Surrogate-model predictions

1. monoclinic Ga2O3, Ag_Ga-Zr_Ga pair: surrogate HSE06 energy lowering upon pairing, Ag_Ga(+1) + Zr_Ga(+1) → Ag_Ga–Zr_Ga(+2) -0.19 eV
2. anatase TiO2, nearest-neighbour pair of the Sn-on-Ti substitution and one Mn atom in an interstitial position: surrogate HSE06 binding energy (positive if they attract) (Sn_Ti(0) + Mn_i(0) → Sn_Ti–Mn_i(0)) 0.02 eV
3. 4H-SiC, 1NN complex of the Cr interstitial with a vacancy on the Si sublattice: ML-predicted HSE06 binding energy for v_Si(-2) + Cr_i(+1) → v_Si–Cr_i(-1) 4.74 eV
4. α-quartz SiO2, Y_Si-Y_Si complex: surrogate HSE06 binding energy associated with Y_Si(0) + Y_Si(+1) → Y_Si–Y_Si(+1) 1.78 eV
5. SiGe, ordered as zinc blende (the real alloy is random), nearest-neighbor pair of interstitial Li and an As_Si substitution: estimated HSE06 pair binding energy (As_Si(+1) + Li_i(+1) + 2 e⁻ → As_Si–Li_i(0)) 0.16 eV
6. monoclinic HfO2, nearest-neighbor pair of a sodium atom at an interstitial site and a titanium atom occupying a hafnium site: ML-estimated HSE06 complex binding energy for total charge +1 0.38 eV
7. bixbyite In2O3 in Ia-3, N-on-O substitution and the Cd-on-In substitution on neighbouring sites: estimated HSE06 charge-conserving binding energy for Cd_In(-1) + N_O(+3) → Cd_In–N_O(+2) 2.08 eV
8. zinc-blende InP, P interstitial with F substituting for P as its nearest neighbour: ML-HSE06 binding energy (attraction positive) for F_P(0) + P_i(0) → F_P–P_i(0) 2.13 eV
9. wurtzite AlN in P63mc, Si replacing an Al atom next to a Mn_i interstitial: surrogate HSE06 defect-pair binding energy for Si_Al(+1) + Mn_i(-1) → Si_Al–Mn_i(0) 1.06 eV
10. α-Al2O3 in R-3c, nearest-neighbour configuration of a single Be atom replacing Al and the La-on-Al substitution: ML-predicted HSE06 neutral-state association energy 0.95 eV
11. In0.5Ga0.5As, with In and Ga in alternate (001) planes (the real alloy is mostly random), complex of interstitial H and Hf on the Ga sublattice at nearest-neighbour separation: surrogate HSE06 binding energy associated with Hf_Ga(+1) + H_i(+1) → Hf_Ga–H_i(+2) -0.19 eV
12. rhombohedral LaAlO3, substitutional In on the La site next to Ag substituting for Al: estimated HSE06 energy gain upon Ag_Al(+1) + In_La(0) → Ag_Al–In_La(+1) 0.55 eV
13. molybdenite (MoS2) in P63/mmc, nearest-neighbour pair of Ga at a site normally held by Mo and one N atom in place of a host S atom: estimated HSE06 binding energy (positive if they attract) (Ga_Mo(-2) + N_S(-1) → Ga_Mo–N_S(-3)) -0.69 eV
14. InGaZnO4 in P2/m, vacancy on the Ga site beside a Lu atom occupying a Ga site, an ordered alloy: estimated HSE06 fixed-charge binding energy (q = -2) 0.52 eV
15. HfZrO4 in Pc, Te on O's site next to interstitial Cr, an ordered alloy: ML-predicted HSE06 binding energy (positive if they attract) (between neutral defects) 0.69 eV
16. diamond-cubic germanium, vanadium in an interstitial position paired with a substitutional S atom: estimated HSE06 E_bind (neutral defects, energy cost of separating the pair) 1.42 eV
17. monoclinic ZrO2 in P21/c, single Al atom replacing Zr directly beside one Ni atom in an interstitial position: ML-predicted HSE06 complex binding energy, Al_Zr(0) + Ni_i(+3) → Al_Zr–Ni_i(+3) 1.23 eV
18. zircon, ZrSiO4, Li occupying one Zr site next to W at a site normally held by Zr: ML-estimated HSE06 complex binding energy with E_F at mid-gap 1.76 eV
19. wurtzite ZnO in P63mc, C substituting for Zn paired with substitutional Mg on the Zn sublattice: ML-HSE06 binding energy (positive if they attract) (C_Zn(+2) + Mg_Zn(0) → C_Zn–Mg_Zn(+2)) 0.16 eV
20. diamond cubic Si, first-neighbour pair formed by interstitial Mn and N at an interstitial site: estimated HSE06 binding energy, neutral complex from neutral partners 2.47 eV
21. fluorite CeO2, Lu_Ce substitution paired with phosphorus in place of one cerium atom: ML-predicted HSE06 binding energy (attraction positive) for Lu_Ce(0) + P_Ce(+1) → Lu_Ce–P_Ce(+1) 0.64 eV
22. fluorite CaF2, F_i defect next to substitutional S on the F site: ML-estimated HSE06 complex binding energy, S_F(+3) + F_i(-1) → S_F–F_i(+2) 3.71 eV
23. cubic CdTe, nearest-neighbor pair of substitutional Si on the Cd sublattice and a Be_Cd substitution: ML-HSE06 complex binding energy, Be_Cd(0) + Si_Cd(0) → Be_Cd–Si_Cd(0) 0.15 eV
24. BN in F-43m, extra Cl atom between lattice sites adjacent to Ga at a site normally held by B: ML-estimated HSE06 energy lowering upon pairing, Ga_B(0) + Cl_i(-1) → Ga_B–Cl_i(-1) 0.86 eV
25. bixbyite Y2O3, extra F atom between lattice sites next to an interstitial Ni atom: ML-predicted HSE06 binding energy (positive if they attract) (F_i(-1) + Ni_i(+2) → F_i–Ni_i(+1)) 0.94 eV
26. wurtzite GaN in P63mc, complex of hafnium in place of one gallium atom and phosphorus at a nitrogen site: surrogate HSE06 binding energy (positive if they attract) (Fermi level at mid-gap) -0.22 eV
27. sinoite (Si2N2O), N on the O sublattice directly beside Ge on the Si sublattice: ML-estimated HSE06 fixed-charge binding energy (q = +1) 0.15 eV
28. A-La2O3, Ni at an interstitial site immediately neighbouring As at a site normally held by La: surrogate HSE06 pair binding energy at total charge 0 1.09 eV
29. bulk 2H-WS2, single Ge atom replacing W as a nearest neighbour of one Re atom in place of a host W atom: ML-HSE06 binding energy at E_F = the valence band's top 0.17 eV
30. ZnTe in F-43m, C_Zn-V_Zn pair: estimated HSE06 binding energy (positive if they attract) (Fermi level at mid-gap) 0.87 eV
31. beta-Si3N4 in P63/m, nearest-neighbor pair of a missing Si atom and As at a Si site: ML-predicted HSE06 binding energy associated with As_Si(+1) + v_Si(-4) → As_Si–v_Si(-3) 2.82 eV